monoclinic Zr(VO)2(AsO4)2 (P2_1/c, No. 14) was studied in ML-r2SCAN+U, where its electron effective mass mn* (density of states) equals 9 m_e.

trigonal Mn3Cr2GaB5 (P3m1, No. 156) was studied in ML-PBEsol, where its magnitude of the spin polarization at the Fermi level equals 2 %.

triclinic CuSr2(VO4)2(001) surface (P-1, No. 2) (from the bulk band edges) was studied in ML-HSE06, where its conduction band minimum below the vacuum level equals 3.7 eV.

Within ML-r2SCAN+rVV10, orthorhombic Sr2AgBi3Sb2 (Pmm2, No. 25) is found to have a density of states at the Fermi level of 0.30 per eV per atom.

Within ML-r2SCAN, tetragonal ScZrZnIn (P4mm, No. 99) is found to have an elastic constant C33 of 113 GPa.

K3La2AcS6 (C2/m) was studied in ML-r2SCAN, where its pressure derivative of the band gap equals -44 meV/GPa.

Within ML-r2SCAN+U, cubic GaLi3Mn4O12 (Im-3, No. 204) is found to have a Poisson coefficient of 0.27.

Within ML-r2SCAN, LaRh2GeCo (I-4) is found to have a volume-normalised absorption cross-section of a small spherical particle in water over 700–1350 nm of 4.4 μm²/μm³.

orthorhombic RbAgCr2O7 (Pnma, No. 62) was studied in ML-r2SCAN shifted to the HSE06 gap, where its α_direct at λ = 589 nm equals 0 per μm.

Within ML-r2SCAN, orthorhombic YRh5As2 (Immm, No. 71) is found to have an ε″ (interband, 1.5 eV) of 31.

Within ML-r2SCANh, monoclinic KLi3Te2 (C2/m, No. 12) is found to have an estimated direct band gap of 3.6 eV.

Within ML-r2SCAN+rVV10, Pb5Br2Cl8 (R3m) is found to have an estimated direct band gap of 3.6 eV.

Within ML-r2SCAN, LaBa6Al6 (Immm) is found to have an elastic constant C44 of 16 GPa.

Within ML-r2SCAN, PrSi2Ge2 (Amm2) is found to have a volume-normalised absorption cross-section of a small spherical particle in water over 400–700 nm of 11 μm²/μm³.

Within ML-r2SCAN+rVV10, a Fm-3m NaF (100)/R-3m KPrTe2 (10-14) stack is found to have an interface dipole potential step ΔV of -1.7 eV.

Within ML-r2SCAN, a neutral C vacancy in CaTiNi2C4 (Amm2) (C-rich) is found to have an unrelaxed defect formation energy of 1.9 eV.